compound  symmetry  system  theory  remark  result
PdNi4TiHf4O16  R3, #146  -  ML-r²SCAN+rVV10  -  predicted energy band gap 1.46 eV
Na4Zn3V3O12Cl  P-43n  -  ML-DFT-r2SCAN  -  total (electronic + ionic) dielectric constant 5.66
orthorhombic Cu3Sn (100)/hexagonal Zr (10-10) junction  -  -  ML-r²SCAN+rVV10  this method failed a lab check  work of separation W_sep 3.28 J/m^2
Sb-Te-As glass (45 at.% Te and 7 at.% As, balance Sb)  -  -  ML-r²SCAN+rVV10  a learned potential made the glass  elastic modulus 23.1 GPa
ZrCaTe3  Pnma, #62  (101) surface  ML-DFT-r2SCAN  -  ionization energy 5.02 eV
BaCdS2O8  C2/m, #12  -  ML-DFT-HSE06  -  ion-clamped dielectric constant 2.56
CuCs2F4  I4/mmm, #139  -  ML-DFT-HSE06  -  predicted energy band gap 4.05 eV
Ni2In on SiGe(110)  -  -  ML-r²SCAN with HSE06 band edges  this method failed a lab check  electron barrier height 0.70 eV
AuNaSc2C  P4/mmm, #123  -  ML-DFT-r2SCAN  -  predicted energy band gap 0.00 eV
InFeF6  R-3, #148  (10-10) surface, from the bulk band edges  ML-r²SCAN+U  -  ionization energy 10.94 eV
Fe2Zn2TeF14  P-3m1, #164  -  ML-r²SCAN+U and HSE06  -  total (electronic + ionic) dielectric constant 9.8
β-AlInxGa1−xO3 (x = 0.5)/β-(InxGa1−x)2O3 (x = 0.125) on β-Ga2O3(−201)  -  -  an ML model of a dielectric-dependent hybrid + spin-orbit coupling  this method failed a lab check  valence-band edge of β-AlIn0.5Ga0.5O3 above that of β-In0.25Ga1.75O3 0.08 eV
film of HfY on a-HfO2  -  -  ML-DFT-r2SCAN  a learned potential made the glass; this method failed a lab check  eWF 3.31 eV
Mo  Im-3m, #229  single aluminum impurity atom  ML-DFT-r2SCAN  -  heat of solution ΔH_sol from the pure element -0.65 eV
GaPtZn2  F-43m, #216  (110) surface  ML-DFT-r2SCAN  -  surface energy γ 0.79 J/m^2
MnZnMgF6  P-31c, #163  (0001) surface, from the bulk band edges  ML-r²SCAN+U  -  ionization energy 7.21 eV